Surrogate-model predictions

Within surrogate r2SCAN+rVV10, a film of P4/mbm YB4 (001) on P6_3/mmc K3As (0001) (remark: this method failed a lab check: work of separation) is found to have a work of separation of 2.16 J/m².

Ccce AuSn4(010) on F-43m YPtSb(100) was studied in surrogate r2SCAN+rVV10 (remark: this method failed a lab check: work of separation), where its work of separation equals 1.75 J/m².

a film of Imm2 Cu2SnTe3 (010) on P4/mmm CuAu (101) was studied in surrogate r2SCAN+rVV10, where its work of separation equals 1.2 J/m².

Within surrogate r2SCAN+rVV10, a film of I4/mcm Hf2Si (101) on I4/m Ga2Te5 (100) (remark: this method failed a lab check: work of separation) is found to have a work of separation of 2.16 J/m².

Within surrogate r2SCAN+rVV10, I41md NbP(101) on P-3m1 Ta2C(10-10) is found to have a work of separation of 4.97 J/m².

Within surrogate r2SCAN+rVV10, La (111) on a LiYF4 (101) substrate (remark: this method failed a lab check: a work of adhesion's change between two substrates) is found to have a work of separation of 0.68 J/m².

Fm-3m TaN(100) on I4/mmm VNi3(001) was studied in surrogate r2SCAN+rVV10, where its work of separation equals 3.38 J/m².

Within surrogate r2SCAN+rVV10, a film of Fm-3m ScSe (100) on F-43m HfPdSn (100) (remark: this method failed a lab check: work of separation) is found to have a work of separation of 1.33 J/m².

a film of C2/m TiO (001) on P6_422 TaSi2 (0001) was studied in surrogate r2SCAN+rVV10, where its work of separation equals 2.89 J/m².

Within surrogate r2SCAN+rVV10, a film of P6_3/mmc Ti (10-10) on Cmcm V2B3 (111) is found to have a work of separation of 5.32 J/m².

P4/nmm BaZrN2(001) on Fd-3m MgRh2O4(100) was studied in surrogate r2SCAN+rVV10, where its work of separation equals 2.72 J/m².

a film of Cmcm Ca3VN3 (100) on Fm-3m PrN (100) was studied in surrogate r2SCAN+rVV10, where its work of separation equals 1.06 J/m².

Within surrogate r2SCAN+rVV10, Im-3m Fe(100) on Pm-3m KZnF3(100) (remark: this method failed a lab check: work of separation) is found to have a work of separation of 1.69 J/m².

a film of Pm-3m Ca3SnO (110) on Fm-3m KBr (110) was studied in surrogate r2SCAN+rVV10, where its work of separation equals 0.67 J/m².

a film of P-6m2 LiPd (10-10) on Fm-3m KF (100) was studied in surrogate r2SCAN+rVV10 (remark: this method failed a lab check: work of separation), where its work of separation equals 0.42 J/m².

a film of Pm-3n Cr3Si (100) on P6_3/mmc MnSb (10-10) was studied in surrogate r2SCAN+rVV10, where its work of separation equals 2.89 J/m².